Values estimated by a neural network for possibly hypothetical materials (not calculations)

crystal  symmetry  system  method  remark  result
TiV2B4  Immm  (017) surface  ML-r²SCAN  -  specific surface energy 3.6 J m⁻²
CoPaSb  P4₂/mmc  -  ML-r²SCAN  -  elastic shear modulus 56 GPa
ScW  P4/nmm  (001) surface  ML-GGA-PBEsol  -  work function 3.0 eV
FeP₄Si₄  P1  for T = 300 K  ML-r²SCAN  -  kL (no isotope scattering) 44 W/(m K)
BaO₁₁ScTe₅Y  P2₁/m  -  ML-r²SCAN  -  high-frequency relative permittivity 5.0
GdB2 on N-terminated diamond(111)  -  -  ML-r²SCAN  -  interfacial energy γ 4.1 J m⁻²
AlF₆In₃  Pc  -  ML-r²SCAN  -  CBM effective mass 0.6 m0
Li₈Mg  I4/mmm  -  ML-r²SCAN  -  plasma energy ħω_p 6.0 eV
CaHfO₃/SrTi₀.₂₅Zr₀.₇₅O₃ heterojunction, pseudomorphic on AgTaO₃(001)  -  -  an ML model of a dielectric-dependent hybrid + SOC  this method failed a lab check  VBO (CaHfO₃ − SrZr₀.₇₅Ti₀.₂₅O₃) -0.1 eV
Hg₈RbSe₁₂Zn₃  P1  -  ML-r2SCAN+rVV10  -  predicted energy gap 0.0 eV
F4̄3m GaSb(110)/P4̄2₁m BaS₃(001)  -  -  ML-r2SCAN+rVV10 with HSE06 band edges  -  VBO (GaSb − BaS₃) 1.7 eV
Co₂Sn₂Sr  P4/mbm  -  ML-HSE  -  predicted energy gap 0.0 eV